Estimates, from a fitted model

# ML-estimated Poisson ratio; ML-estimated enthalpy of formation [eV/atom]; ML-estimated thermal conductivity k [W/(m K)]; ML-estimated linear expansion coefficient [10⁻⁶/K]; ML-estimated bulk modulus K [gigapascals]
Zr$_{0.3}$Fe$_{0.7}$N$_{0.935}$ | 0.29, -0.77, 10.8, 9.3, 190
YSi4Pt4 | 0.34, -0.9, 14.8, 10.6, 180
Al$_5$As$_3$Se$_3$ | 0.25, -0.8, 5.2, 7.2, 49